Calculated results with some random noise added

When a nearest-neighbor pair of substitutional strontium on the hafnium sublattice and a scandium atom occupying a hafnium site in polar orthorhombic HfO2 is calculated with approximate HSE06, the binding energy associated with Sc_Hf(0) + Sr_Hf(0) → Sc_Hf–Sr_Hf(0) is 0.64 eV.